Estimates, from a fitted model

For each compound: ML-estimated thermal conductivity [W/(cm K)]; ML-estimated Debye temperature [K]; ML-estimated bulk modulus [GPa]; ML-estimated formation enthalpy [eV/at.]
Bi2Yb2K18S15: 0.0095 210 23 -1.37
Ag3SBr0.65I0.35 (Pm-3m): 0.00266 141 45 -0.23
La2ZnTe4: 0.0101 189 44 -1.44
InYLi2F8: 0.0231 383 72 -3.48
Ag6Ge5O13: 0.0266 275 90 -1.23
RuI: 0.144 182 58 -0.08
MnAl1.977Cr0.023O4: 0.084 697 200 -3.12
NbAg3S2.16O1.84: 0.0062 180 39 -0.92
Bi2Mn2Yb: 0.0292 172 39 -0.36
Zr0.93Y0.07O1.926: 0.0390 556 190 -3.81
VYSb: 0.0472 291 80 -0.77
ZnSnP1.7As0.3: 0.0350 340 69 -0.30
Ba2B5H2ClO10: 0.0190 400 57 -2.64
NaSr0.97Lu0.03Cl3: 0.0120 244 26 -2.56
BiNd3O6: 0.0132 321 110 -3.05
TmNiP (F-43m): 0.125 355 130 -1.25
NaRbICl: 0.0098 157 16 -1.88
RbPrW2O8: 0.0236 304 90 -2.68
IrI3: 0.0201 127 23 -0.22
Mn2Ge3: 0.066 386 90 -0.11
RhHfSb: 0.096 297 150 -1.03
TaLaO3: 0.095 387 180 -3.28
ScGe2HS6: 0.0197 256 25 -0.83
Rb3(Ag4Se3)2: 0.00328 155 33 -0.51